Estimated by a model fitted to DFT

Calculations on Fm-3m Cu(100) grown on Immm CsS(010) with surrogate r²SCAN+rVV10 (remark: this method failed a lab check: work of separation) yield a W<sub>sep</sub> of 0.98 J/m2. Calculations on P6<sub>3</sub>/mmc Sr(0001) grown on Im-3m Ir<sub>3</sub>Ge<sub>7</sub>(110) with surrogate r²SCAN+rVV10 yield a W<sub>sep</sub> of 2.22 J/m2. Calculations on C2/m Ni<sub>3</sub>Sn<sub>4</sub>(100) grown on Cmc2<sub>1</sub> Ca<sub>3</sub>Ti<sub>2</sub>O<sub>7</sub>(100) with surrogate r²SCAN+rVV10 (remark: this method failed a lab check: work of separation) yield a W<sub>sep</sub> of 1.5 J/m2. Calculations on P6/mmm TiB<sub>2</sub>(10-12) grown on Ibam SiSe<sub>2</sub>(010) with surrogate r²SCAN+rVV10 (remark: this method failed a lab check: work of separation) yield a W<sub>sep</sub> of 2.18 J/m2. With surrogate r²SCAN+rVV10, we obtain for Pnma BaBr<sub>2</sub>(001) grown on P-62m CaAgAs(10-10) a W<sub>sep</sub> of 0.73 J/m2. With surrogate r²SCAN+rVV10, we obtain for Fm-3m Mg2Ge(110) on F-43m GaAs(110) a W<sub>sep</sub> of 0.99 J/m2. Calculations on P-6m2 MoP(10-10) grown on Fm-3m LaH<sub>2</sub>(110) with surrogate r²SCAN+rVV10 yield a W<sub>sep</sub> of 2.25 J/m2. Calculations on Pm-3m YPd3(110) on Pm-3n Mo3Ga(110) with surrogate r²SCAN+rVV10 yield a W<sub>sep</sub> of 4.36 J/m2. Calculations on Pm-3m YPd<sub>3</sub>(110) grown on Pnma Cr<sub>3</sub>C<sub>2</sub>(001) with surrogate r²SCAN+rVV10 yield a W<sub>sep</sub> of 3.56 J/m2. With surrogate r²SCAN+rVV10, we obtain for R-3m PtTe(0001) grown on P4<sub>2</sub>/mnm MnF<sub>2</sub>(110) (remark: this method failed a lab check: work of separation) a W<sub>sep</sub> of 0.31 J/m2. With surrogate r²SCAN+rVV10, we obtain for Fm-3m KI(110) grown on R-3m BaGeF<sub>6</sub>(10-10) a W<sub>sep</sub> of 0.42 J/m2. Calculations on P4/mmm NbRu(101) on I-42d CuInTe2(110) with surrogate r²SCAN+rVV10 (remark: this method failed a lab check: work of separation) yield a W<sub>sep</sub> of 2.13 J/m2.